Task: estimate the ML-r²SCAN result for VPt2 on GaAs(001).
Answer: specific interfacial energy 0.90 J m-2

Q: What does an ML model of a dielectric-dependent hybrid + SOC give for the junction between β-(In$_{0.25}$Ga$_{0.75}$)$_2$O$_3$ and β-Al$_{1.5}$In$_{0.25}$Ga$_{0.25}$O$_3$ (substrate: β-Ga$_2$O$_3$(−201)) (remark: this method failed a lab check)?
A: The valence band offset (β-In$_{0.5}$Ga$_{1.5}$O$_3$ relative to β-Al$_{1.5}$In$_{0.25}$Ga$_{0.25}$O$_3$) is 0.54 eV.

Task: estimate the ML-HSE06 result for F$_{O}$ in yttrium molybdenum oxide Y$_2$Mo$_4$O$_{15}$ [P2$_1$/c] (remark: further charges may be stable).
Answer: trap level E$_t$ − E$_v$ (1+/0) 3.90 eV

Task: estimate the ML-r2SCAN+rVV10 result for Zr(0001)/LiAlO$_2$(100) (remark: this method failed a lab check).
Answer: work of interfacial separation per unit area 1.21 J m-2